Properties predicted by machine learning for possibly hypothetical materials (not calculations).

Calculations on Li_{Zn} in ZnInGaO4 (space group Cmcm, #63) with ML-HSE06 (remark: further charges may be stable) yield a transition level above valence band (+1/0) of 0.11 eV.
Calculations on melt-quenched amorphous Si26H27N37C10 (mass density 2.342 g cm⁻³) with ML-r2SCAN (remark: a learned potential made the glass) yield a static dielectric constant of 6.24.
With ML-HSE06, we obtain for Rb2RhTe3O12 (space group R-3m, #166) a predicted band gap of 1.69 eV.
Calculations on ZrAu15As16 (space group I-42m, #121) with ML-r²SCAN+rVV10 yield a bulk modulus of 87 GPa.
With ML-r2SCAN, we obtain for NdSbO2S (space group P3m1) (remark: 4f levels left out) a predicted band gap of 2.40 eV.
Calculations on melt-quenched amorphous 91.3SiO2-4.9Ta2O5-3.8Y2O3 (mol%) with ML-r2SCAN (remark: a learned potential made the glass) yield a predicted gap with tail states of 4.42 eV.
With ML-HSE06, we obtain for O_{B} in Sr7Lu2B14S3O28 (space group P21/c, #14) (remark: further charges may be stable) a transition level above valence band (0/-1) of 1.73 eV.
Calculations on Mn on Ga's site in AgGaS2 (space group I-42d) with an ML model of the study of a defect (r²SCAN+rVV10, against HSE06's band edges, with one trapped carrier's self-interaction removed) (remark: further charges may be stable) yield a defect's formation energy in mid-gap, under the growth that favours it of 0.15 eV.